At the ML-DFT (r2SCAN) level, the a-SiO2/a-HfO2 interface with Ge–Ce oxide interlayer (cation ratio 75:25) (remark: a learned potential made the glass; this method failed a lab check; the HfO2 is largely crystalline) shows a threshold shift of -0.296 V.

At the ML-DFT (r2SCAN) level, the a-SiO2/a-HfO2 interface with Be–Tc oxide interlayer (cation ratio 50:50) (remark: a learned potential made the glass; this method failed a lab check; the HfO2 is largely crystalline) shows a threshold shift of -0.084 V.

According to ML-DFT (r2SCAN), the a-SiO2/a-HfO2 interface with Yb–Ca oxide interlayer (cation ratio 75:25) (remark: a learned potential made the glass; this method failed a lab check; the HfO2 is largely crystalline) has a threshold shift of -0.439 V.

At the ML-DFT (r2SCAN) level, the a-SiO2/a-HfO2 interface with C–Nd oxide interlayer (cation ratio 75:25) (remark: a learned potential made the glass; this method failed a lab check; the HfO2 is largely crystalline) shows a threshold shift of -0.594 V.

At the ML-DFT (r2SCAN) level, the a-SiO2/a-HfO2 interface with Ba–W oxide interlayer (cation ratio 50:50) (remark: a learned potential made the glass; this method failed a lab check; the HfO2 is largely crystalline) shows a threshold shift of -0.815 V.

According to ML-DFT (r2SCAN), the a-SiO2/a-HfO2 interface with Ti–Ca oxide interlayer (cation ratio 75:25) (remark: a learned potential made the glass; this method failed a lab check; the HfO2 is largely crystalline) has a threshold shift of -0.266 V.

At the ML-DFT (r2SCAN) level, the a-SiO2/a-HfO2 interface with Yb–Mg oxide interlayer (cation ratio 75:25) (remark: a learned potential made the glass; this method failed a lab check; the HfO2 is largely crystalline) shows a threshold shift of -0.289 V.

At the ML-DFT (r2SCAN) level, the a-SiO2/a-HfO2 interface with Zr–Dy oxide interlayer (cation ratio 75:25) (remark: a learned potential made the glass; this method failed a lab check; the HfO2 is largely crystalline) shows a threshold shift of -0.156 V.

At the ML-DFT (r2SCAN) level, the a-SiO2/a-HfO2 interface with Ti–Mg oxide interlayer (cation ratio 75:25) (remark: a learned potential made the glass; this method failed a lab check; the HfO2 is largely crystalline) shows a threshold shift of -0.132 V.

At the ML-DFT (r2SCAN) level, the a-SiO2/a-HfO2 interface with Ge–Ca oxide interlayer (cation ratio 75:25) (remark: a learned potential made the glass; this method failed a lab check; the HfO2 is largely crystalline) shows a threshold shift of -0.295 V.

At the ML-DFT (r2SCAN) level, amorphous SiO2/HfO2 with an oxide layer of 75% Po and 25% Mg (remark: a learned potential made the glass; this method failed a lab check; the HfO2 is largely crystalline) shows a threshold shift of -0.782 V.

At the ML-DFT (r2SCAN) level, the a-SiO2/a-HfO2 interface with Pb–Th oxide interlayer (cation ratio 75:25) (remark: a learned potential made the glass; this method failed a lab check; the HfO2 is largely crystalline) shows a threshold shift of -0.741 V.

According to ML-DFT (r2SCAN), amorphous SiO2/HfO2 with an oxide layer of 50% Ag and 50% Ba (remark: a learned potential made the glass; this method failed a lab check; the HfO2 is largely crystalline) has a threshold shift of -1.222 V.

At the ML-DFT (r2SCAN) level, the a-SiO2/a-HfO2 interface with Sc–Te oxide interlayer (cation ratio 75:25) (remark: a learned potential made the glass; this method failed a lab check; the HfO2 is largely crystalline) shows a threshold shift of -0.282 V.

According to ML-DFT (r2SCAN), the a-SiO2/a-HfO2 interface with Dy–Y oxide interlayer (cation ratio 75:25) (remark: a learned potential made the glass; this method failed a lab check; the HfO2 is largely crystalline) has a threshold shift of -0.388 V.

At the ML-DFT (r2SCAN) level, amorphous SiO2/HfO2 with an oxide layer of 50% Ac and 50% U (remark: a learned potential made the glass; this method failed a lab check; the HfO2 is largely crystalline) shows a threshold shift of -0.335 V.